Estimates, from a fitted model

compound | ML-estimated band gap energy [eV]
silver calcium oxide Ag2CaO2: 2.66
La2SrIrSe6: 0.81
Na4Ag9(SbO3)4: 2.44
Al0.8Ga0.2N (P63mc): 5.34
KYSe2: 3.27
Ge0.81Sn0.19: 0.44
cadmium beryllium phosphide Cd3.96Be0.04P3: 0.80
Na4BaIn4S14Sn3: 2.33
Na2Ag2GeTe4: 0.98
tungsten nitride trichloride: 2.54
KLaZnSe3: 2.73
LiAlI16Cl12O4F24: 2.39
sodium zinc tin selenide Na2ZnSnSe4: 2.05
BaGa1.72Bi0.28GeS6: 2.86
cerium cobalt selenide CeCoSe3: 0.48
tin zirconium titanium selenide SnZr0.69Ti0.31Se3 (Pnma, #62): 0.82
Cu3Nb0.6V0.4S4: 1.90
Li3.6B0.4MnSbO6: 3.05
Sc2ZnO4: 5.06
Ba0.9Sr0.1H2O2: 5.34
RbHo(CrO4)2: 2.45
GaSb0.91As0.09: 0.65
Ba0.4Hg0.6AgB3S6: 2.32
Sr3Sc2Ni2Se2O5: 1.57